Estimates from a network trained on simulations for known or invented materials (not calculations):

rhombohedral Ba₄ScHf₃N₈ (R-3m) | ML-r²SCAN | cohesive energy: 5.78 eV/atom
tetragonal Cs₂IO₄ (I4/mmm) | ML-r²SCAN | cohesive energy: 3.00 eV/atom
monoclinic Y₆Ge₃AsS₂ (C2/m) | ML-r²SCAN | cohesive energy: 5.31 eV/atom
trigonal ZrRh₃Al₂ (P-3m1) | ML-r²SCAN | cohesive energy: 5.92 eV/atom
monoclinic C₁₄H₁₀MnO₆Ni (C2/m) | ML-r2SCAN+rVV10 | cohesive energy: 5.35 eV/atom
orthorhombic Zn₅GeMo₇C₂ (Cmmm) | ML-r²SCAN | cohesive energy: 4.44 eV/atom
monoclinic CaAuGaO₄ (Cc) | ML-r²SCAN | cohesive energy: 4.61 eV/atom
orthorhombic Al₂SiO₅ (Pnma) | ML-r²SCAN | cohesive energy: 6.39 eV/atom